# ML estimates (not simulated directly)

Calculations on monoclinic ZnSrAs2O7 [#14] with ML-r2SCAN meta-GGA yield a static dielectric constant of 8.3.
With ML-r2SCAN and PBEsol+U, we obtain for MgSe2 [Pnnm] a static dielectric constant of 10.8.
With ML-r2SCAN meta-GGA, we obtain for orthorhombic LiLa3O6 [#18] a static dielectric constant of 20.9.
With ML-r2SCAN and r2SCAN+rVV10, we obtain for YSbSe3 [R3m] a static dielectric constant of 38.8.
With ML-r2SCAN and r2SCAN+rVV10, we obtain for monoclinic HfAgRbSe3 [#11] a static dielectric constant of 15.9.
Calculations on Li5HfTa6O12F3 [P-6c2] with ML-r2SCAN meta-GGA yield a static dielectric constant of 15.4.
With ML-r2SCAN meta-GGA, we obtain for BaLaScZrO6 [Pc] a static dielectric constant of 34.4.
Calculations on Mg4Ti2MnF20 [C2/m] with ML-r2SCAN+U yield a static dielectric constant of 7.1.
With ML-r2SCAN+U and HSE06, we obtain for monoclinic nickel(II) iodate [#4] a static dielectric constant of 8.1.
Calculations on YSc4N5 [C2/m] with ML-r2SCAN meta-GGA yield a static dielectric constant of 63.6.
Calculations on monoclinic ZnNa2Ge3O8 [#4] with ML-r2SCAN meta-GGA yield a static dielectric constant of 6.8.
With ML-r2SCAN meta-GGA, we obtain for trigonal Mn2MgBaO6 [#162] a static dielectric constant of 12.9.
Calculations on monoclinic TaLa2KO6 [#14] with ML-HSE06 hybrid DFT yield a static dielectric constant of 24.0.
Calculations on orthorhombic Tl3Mn4Na8KF20 [#63] with ML-r2SCAN+U, with HSE06's ε∞ yield a static dielectric constant of 12.4.
Calculations on tetragonal Sn9Ca2O16 [#132] with ML-r2SCAN meta-GGA yield a static dielectric constant of 14.2.
With ML-r2SCAN meta-GGA, we obtain for trigonal Zr7AmF16 [#164] a static dielectric constant of 10.5.